Task: estimate the ML-r2SCAN+rVV10 result for Cu(001) on B-ended ReB2(0001) (rhenium diboride structure) (remark: this method failed a lab check).
Answer: ideal work of separation 2.84 J/m2

Q: What does ML-r2SCAN+rVV10 give for Sc(0001) on SrF2(110) (fluorite structure) (remark: this method failed a lab check)?
A: The ideal work of separation is 0.87 J/m2.

Q: What does ML-r2SCAN+rVV10 give for a gold (111)/yttrium oxide (110) (bixbyite type) stack (remark: this method failed a lab check)?
A: The ideal work of separation is 0.98 J/m2.

Q: What does ML-r2SCAN+rVV10 give for Ag(111) on B2O3(01−11) (trigonal boria structure) (remark: this method failed a lab check)?
A: The ideal work of separation is 0.32 J/m2.

Task: estimate the ML-r2SCAN+rVV10 result for a nickel (111)/bismuth oxychloride (001) (matlockite type) stack (remark: this method failed a lab check).
Answer: ideal work of separation 0.52 J/m2

Task: estimate the ML-r2SCAN+rVV10 result for a titanium (0001)/lithium carbonate (001) (zabuyelite type) stack (remark: this method failed a lab check).
Answer: ideal work of separation 1.13 J/m2

Q: What does ML-r2SCAN+rVV10 give for an antimony (0001)/diplatinum silicide (100) (ThH2 type) stack (remark: this method failed a lab check)?
A: The ideal work of separation is 1.32 J/m2.

Q: What does ML-r2SCAN+rVV10 give for NiAl(110) on NbN(110) (rock salt structure) (remark: this method failed a lab check)?
A: The ideal work of separation is 2.98 J/m2.